| formula | space group | theory | remark | predicted band gap [eV] |
|---|---|---|---|---|
| K2MnF8 | C2/m | ML-hybrid DFT (HSE06) | - | 2.56 |
| Ho2NbGe7C2 | No. 15 | ML-hybrid DFT (HSE06) | 4f levels left out | 0.00 |
| gold bromide (AuBr3) | No. 14 | ML-hybrid DFT (HSE06) | - | 1.77 |
| lutetium iodide (LuI3) | No. 3 | ML-hybrid DFT (HSE06) | - | 3.78 |
| Ba2ZnO2Br2 | C2/m | ML-HSEsol | - | 4.94 |
| ScTa3N6 | Cm | an ML model of an optimally tuned hybrid | - | 1.91 |
| Cs2KTlBr6 | Fm-3m | ML-hybrid DFT (HSE06) | - | 2.49 |
| rubidium lithium bismuth arsenide (Rb2Li2BiAs) | No. 99 | ML-hybrid DFT (HSE06) | - | 0.39 |
| lanthanum aluminum carbide (LaAl3C3) | No. 11 | ML-hybrid DFT (HSE06) | - | 0.40 |
| ZnAlGeN3 | No. 21 | ML-hybrid DFT (HSE06) | - | 3.66 |
| lithium indium uranium chloride (LiInUCl6) | No. 163 | ML-hybrid DFT (HSE06) | - | 2.65 |
| Bi4ClBr3 | No. 43 | ML-hybrid DFT (HSE06) | - | 0.85 |
| Na2HgGeTe3O | No. 1 | ML-hybrid DFT (HSE06) | - | 1.57 |
| Zn3GeO2F6 | P2/m | ML-DD-r2SCANH with spin-orbit coupling | - | 7.08 |
| La3Hf6V6S3O40 | No. 15 | ML-hybrid DFT (HSE06) | - | 2.35 |
| Cu2Sn3O8 | C2/m | ML-hybrid DFT (HSE06) | - | 3.24 |
| BaSrAl6Zn3Te14 | No. 82 | ML-G0W0 with spin-orbit coupling | - | 2.62 |
| PuBr3-type NdBr3 | - | ML-hybrid DFT (HSE06) | 4f levels left out | 3.70 |
| zinc aluminum nitride (Zn3Al2N4) | No. 164 | ML-hybrid DFT (HSE06) | - | 1.05 |
| calcium gold fluoride (CaAu2F8) | No. 97 | ML-hybrid DFT (HSE06) | - | 4.36 |
| Hf3CO2 | No. 70 | ML-hybrid DFT (HSE06) | - | 0.00 |
| Rb2B3C22 | No. 189 | ML-hybrid DFT (HSE06) | - | 0.00 |
| Zn4Cd6Te5Se3S2 | No. 122 | ML-hybrid DFT (HSE06) | - | 1.63 |
| cesium beryllium fluoride (CsBe2F5) | No. 5 | ML-hybrid DFT (HSE06) | - | 9.67 |